Estimates, from a fitted model

Columns: ML-estimated bandgap [eV]; ML-estimated melting point [K]; ML-estimated atomic volume [Å³]
YPb6ClO7 [Cmcm] is 2.72 1202 20
Li6HoAl0.1B2.9O9 is 6.52 1403 9.9
Ag1.2Li2.8H8N4 [I-4] is 3.52 544 9.3
Cr0.95V0.05MoO3 (chromium vanadium molybdenum oxide) is 1.33 1980 10.2
CeCu1.7Tl0.3SiS4 is 2.03 1421 21
LaAgP6W5O32 is 3.10 1224 13.7
NaFeTe2O8 is 2.39 1187 12.2
Rb2Nd2Zn3O6Cl2 is 4.36 1404 17.8
Ca2Cr2(TeO5)3 is 2.35 1502 12.4
Li0.5Zn0.5Ge1.44Ga0.56N3 [Cmc21] is 3.39 1693 11.4
SnS0.96Te0.04 is 1.08 1040 25
TlAs2S6 is 2.05 682 24
KAu(ClO3)4 is 3.14 412 15.6
SrYAgO3 (strontium yttrium silver oxide) is 3.52 1804 16.2
CaSbO2I is 3.28 1195 22
K9Mo6BiO24 (potassium molybdenum bismuth oxide) is 3.54 1091 17.4
SnH6CI2.4NCl0.6 is 1.57 486 18.9
NaSmTi2O6 (sodium samarium titanium oxide) is 3.34 1890 11.6
Na6Sn2O7 (sodium tin oxide) is 3.61 1420 13.5
Na0.68Zn0.2Ge1.8Ga0.32N3 [Cmc2_1] is 3.24 1539 12.4
Nd0.98Sm0.02O2 (neodymium samarium oxide) is 4.32 2300 14.2
PrH3 (praseodymium hydride) is 2.20 1357 10.9
GaSb0.77As0.23 is 0.66 1045 27
Li0.93Mg0.07Sn1.9Ga0.1N3 is 2.10 1517 13.2